Surrogate-model predictions

With surrogate r²SCAN+rVV10, we obtain for Sr(001) on Mo2C(111) (ζ-Fe2N structure) (remark: this method has passed no lab check, and failed one on pairs that react) a work of separation of 1.92 J/m².
With surrogate r²SCAN+rVV10, we obtain for hexagonal SrAg5(10-10) on top of orthorhombic ScGe(111) a work of separation of 1.53 J/m².
With surrogate r²SCAN+rVV10, we obtain for hexagonal Sr(10-11) on top of trigonal Li2ZrF6(20-21) (remark: this method failed a lab check: work of separation) a work of separation of 0.39 J/m².
Calculations on orthorhombic AuSn4(001) on top of hexagonal TaS2(0001) with surrogate r²SCAN+rVV10 yield a work of separation of 0.86 J/m².